Rough figures, taken from calculations and perturbed at random

| Compound | Symmetry | System | Functional | Remark | Result |
|---|---|---|---|---|---|
| beta-silicon nitride | - | P_Si-V_Si associate | approximate DFT-HSE06 | the host may rearrange around P_Si–v_Si(-2); P_Si–v_Si can rearrange into a lower defect | transition level above valence band (-2/-3) 2.65 eV |
| alpha-Al2O3 | R-3c | Ge on Al's site next to a vacancy of Al | approximate DFT-HSE06 | Ge_Al–v_Al can rearrange into a lower defect | transition level above valence band (0/-1) 1.56 eV |